Surrogate-model predictions

formula; symmetry; system; functional; remark; result
gallium nitride; -; Sr(Ga)–F(N) complex; surrogate HSE06; shallow levels aren't counted; transition level above valence band (+1/-1) 3.04 eV
bixbyite indium(III) oxide; Ia-3; Ta(In)–N(O) complex; ML-predicted HSE06; -; binding energy (positive if they attract) (Fermi level at the conduction band's bottom) 1.23 eV
cadmium telluride; -; diffusion of interstitial Ge, q=+4; ML-estimated r2SCAN; -; migration barrier 1.25 eV
C-type yttria; -; Cu(i)–Ge(Y) complex; estimated HSE06; shallow levels aren't counted; transition level above valence band (+2/0) 3.3 eV
alpha-Al2O3; R-3c; La on Al's site next to interstitial Ni; ML-estimated HSE06; shallow levels aren't counted; transition level above valence band (-1/-2) 8.02 eV
2H-tungsten disulfide; P6_3/mmc; F(i)–Fe(W) complex; ML-HSE06; -; binding energy (positive if they attract) (Fe_W(-2) + F_i(-1) → Fe_W–F_i(-3)) -0.88 eV
HfSiO4; I41/amd; W on Hf's site next to a vacancy of O; surrogate HSE06; -; binding energy (positive if they attract) (between neutral defects) 0.87 eV
molybdenum; -; Mo-vacancy-assisted migration of Mo-site As; surrogate r2SCAN; -; migration barrier 1.56 eV
α-quartz silica; -; N(i)–N(O) complex; surrogate HSE06; -; binding energy (positive if they attract) (N_O(+1) + N_i(+1) → N_O–N_i(+2)) 2.17 eV
fluorite-type calcium fluoride; -; Ca-vacancy-assisted migration of Ca-site Si, q=0; estimated HSE06; -; migration barrier 2.09 eV
zinc oxide; -; Zr(Zn)–Ag(Zn) complex; ML-HSE06; -; binding energy (positive if they attract) (Ag_Zn(0) + Zr_Zn(+2) → Ag_Zn–Zr_Zn(+2)) 0.25 eV
tetragonal zirconium dioxide; -; O-vacancy-assisted migration of O-site S, q=+2; ML-estimated r2SCAN; -; migration barrier 1.49 eV